# Machine-learning estimates for possibly hypothetical materials

With ML-r²SCAN, we obtain for a stack with a mixed oxide of tantalum (50%) and lanthanum (50%) between amorphous SiO2 and amorphous HfO2 (remark: a learned potential made the glass; this method failed a lab check; the HfO2 is largely crystalline) a threshold shift of -0.364 V.
With ML-r²SCAN, we obtain for orthorhombic Al3HfIr2PdY2 (Amm2) a shear modulus of 43.1 GPa.